# Learned estimates of DFT results (not calculations)

formula; symmetry; method; result
Hf6Ti3Zn3Cu2Pd3; P-31m, trigonal; ML-r2SCAN; Im ε_inter at ħω = 2 eV 23
Sr3Ti2O7; Pbcn, orthorhombic; ML-r2SCAN, of the electrons alone, at long wavelengths; optical index n 2.2
La3RhBi; C2/m; ML-r2SCAN+rVV10; DFT+SOC formation energy -0.8 eV atom⁻¹
FrKHfF6; P312; ML-r2SCAN shifted to the HSE06 gap; estimated absorption onset relative to the band gap 0.38 eV